crystal	space group	case	theory	remark	result
Mo₄W₃Nb₂ (210)	I4/mmm	-	ML-r²SCAN	-	surface energy per unit area 3.41 J/m^2
P63/mmc Ti2AlN(0001) on Pnma La2TiO5(100)	-	-	ML-r2SCAN+rVV10 with HSE06 band edges	this method failed a lab check	Schottky barrier to the conduction band 0.71 eV
cerium (111) on fluorite-structured calcium fluoride (111)	-	-	ML-r2SCAN+rVV10	this method failed a lab check	interface separation energy 0.61 J/m^2
YAgAl	Pnma	(001) surface	ML-r²SCAN	-	surface energy per unit area 1.44 J/m^2
Ca(001) on TiSi2(001) (C49 structure)	-	-	ML-r2SCAN+rVV10	this method failed a lab check	interface separation energy 1.78 J/m^2
Ta₇N₉ (121)	Immm	-	ML-r²SCAN	-	surface energy per unit area 1.47 J/m^2
nickel (001) on ζ-Fe2N-structured dimolybdenum carbide (101)	-	-	ML-r2SCAN+rVV10	this method failed a lab check	interface separation energy 4.32 J/m^2
BiSc₀.₅Lu₀.₅O₃/Ba₀.₅Sr₀.₅Sn₀.₂₅Ti₀.₇₅O₃ heterojunction, strained to YScO₃ (001)	-	-	an ML model of a dielectric-dependent hybrid with spin–orbit coupling	this method failed a lab check	band offset CBM(Ba₀.₅Sr₀.₅Sn₀.₂₅Ti₀.₇₅O₃) − CBM(BiSc₀.₅Lu₀.₅O₃) -0.95 eV
PdBi2 on 4H-SiC(0001)	-	-	ML-r²SCAN	-	interface energy 1.45 J/m^2
amorphous B₃₃.₅Ge₅.₄O₆₁.₁	-	-	ML-r2SCAN+rVV10	a learned potential made the glass	ΔEf -2.41 eV per atom
Cd2CoNbO6	R-3m	(01-12) surface, from the bulk band edges	ML-HSE	-	ionization energy 6.86 eV
BaLiNaGeS₄	I4̄	-	ML-r²SCAN	-	estimated VBM–CBM gap 2.93 eV
Mg13Se7S6	R-3m	-	ML-r²SCAN	-	r2SCAN-BTE orientationally averaged lattice thermal conductivity at room temperature in the isotopically pure limit 3.9 W m⁻¹ K⁻¹
NiAsF₄ (011)	P1̄	from the bulk band edges	ML-r²SCAN	-	ionization energy 7.11 eV
ScTi4In3Ru8	P63mc	-	ML-r²SCAN	-	average linear thermal expansivity at room temperature 8.0 ppm/°C
Au₃Pt₃Ag₄Zn₈	Ccce	-	ML-r²SCAN	-	plasma frequency ωp 6.18 eV